Calculated results with some random noise added

approximate DFT-HSE06 gives vacancy-mediated F diffusion on the O sublattice in bixbyite indium sesquioxide (charge state +1) (remark: r2SCAN's barrier changed by -0.48 eV from the smaller supercell to the larger, so it may not be converged in the cell's size; The final single points moved r2SCAN's barrier by +0.17 eV, so it depends on the k-points, or on which electronic state a run finds; At the lowest form or the saddle a carrier is only weakly bound, and spreads over much of the supercell) a migration barrier for 3D diffusion of 1.37 eV.
approximate DFT-HSE06 gives He diffusing interstitially in ZnTe (zinc telluride) (charge state 0) a migration barrier for 3D diffusion of 0.29 eV.
approximate DFT-HSE06 gives Li diffusing interstitially in rutile germanium oxide (charge state +1) a migration barrier E$_{m}$ in the [0 0 1] direction of 0.21 eV.
approximate DFT-r2SCAN predicts that vacancy-mediated Pt diffusion on the Ni sublattice in fluorite-type nickel disilicide (remark: In r2SCAN the search met a form with two or more host atoms on other elements' sites, 3.0 eV under the path's top; The r2SCAN search in 96 sites also met a path whose top is at only about 2.9 eV) has a migration barrier for 3D diffusion of 3.5 eV.
approximate DFT-r2SCAN predicts that Sn migration by the interstitial mechanism in MgO (space group Fm-3m) (rock-salt, charge +2) has a migration barrier for 3D diffusion of 1.93 eV.
approximate DFT-HSE06 gives Fe diffusing interstitially in monoclinic hafnium dioxide (charge state +3, unpaired electrons: 3) (remark: If the spin changes on the way, to 5 unpaired electrons, the barrier in r2SCAN could be as low as 3.09 eV; If the spin changes on the way, to 5 unpaired electrons, the barrier in HSE06 could be as low as 2.86 eV) a migration barrier for 3D diffusion of 3.55 eV.
approximate DFT-HSE06 gives Hf diffusing interstitially in θ-aluminium oxide (charge state +2) (remark: r2SCAN's barrier changed by +0.30 eV from the smaller supercell to the larger, so it may not be converged in the cell's size) a migration barrier E$_{m}$ in the [0 1 0] direction of 2.85 eV.
approximate DFT-r2SCAN gives Br diffusing interstitially in zircon-type hafnium orthosilicate (charge state -1) (remark: In r2SCAN a form with the displaced host atom further from the guest, or the host further rearranged, lies up to 1.1 eV below the lowest compact form) a migration barrier E$_{m}$ in the [0 0 1] direction of 0.21 eV.
approximate DFT-r2SCAN gives Hf diffusing interstitially in rhombohedral lithium tantalate (charge state +4) a 2D migration barrier in the (0 0 1) plane of 4.39 eV.
approximate DFT-r2SCAN gives As diffusing interstitially in bulk 2H-tungsten disulphide (charge state -1) (remark: In r2SCAN a form with the displaced host atom further from the guest, or the host further rearranged, lies up to 0.3 eV below the lowest compact form) a 2D migration barrier in the (0 0 1) plane of 1.32 eV.
approximate DFT-r2SCAN predicts that vacancy-mediated Ca diffusion on the Y sublattice in rhombohedral yttrium oxyfluoride (charge state -4) (remark: The guest and the vacancy have formal charges of one sign, so they may repel, and be kept together only by the definition) has a 2D migration barrier in the (0 0 1) plane of 3.35 eV.
approximate DFT-r2SCAN predicts that Ga migration by the interstitial mechanism in Y3Al5O12 (space group Ia-3d) (garnet, charge +3) has a migration barrier for 3D diffusion of 1.25 eV.
approximate DFT-r2SCAN gives Zn migration by the vacancy mechanism in GaSb (space group F-43m) (zinc-blende, on Ga's site, paired with a vacancy of Ga, charge -4) (remark: The guest and the vacancy have formal charges of one sign, so they may repel, and be kept together only by the definition) a migration barrier for 3D diffusion of 1.33 eV.
approximate DFT-HSE06 gives Be migration by the interstitial mechanism in ZnSe (space group F-43m) (zinc-blende, charge +2) a migration barrier for 3D diffusion of 1.27 eV.
approximate DFT-r2SCAN predicts that In migration by the interstitial mechanism in TiO2 (space group I41/amd) (anatase, charge +3) has a migration barrier for 3D diffusion of 1.27 eV.
approximate DFT-HSE06 gives Be diffusing interstitially in zinc-blende ZnS (charge state +2) a migration barrier for 3D diffusion of 1.33 eV.
approximate DFT-HSE06 gives vacancy-mediated As diffusion on the N sublattice in hexagonal boron nitride (charge state +1) a 2D migration barrier in the (0 0 1) plane of 4.91 eV.
approximate DFT-r2SCAN predicts that Fe diffusing interstitially in bixbyite scandium(III) oxide (charge state +3, unpaired electrons: 5) has a migration barrier for 3D diffusion of 2.02 eV.
approximate DFT-r2SCAN predicts that Be migration by the vacancy mechanism in CdTe (space group F-43m) (zinc-blende, on Cd's site, paired with a vacancy of Cd, charge -2) (remark: The lowest form's or the saddle's largest moves, in the smaller cell and then in HSE06, add up to over 0.8 Å, so HSE06's value is less sure) has a migration barrier for 3D diffusion of 1.15 eV.
approximate DFT-r2SCAN gives C migration by the interstitial mechanism in GaP (space group F-43m) (zinc-blende, charge +2) a migration barrier for 3D diffusion of 1.2 eV.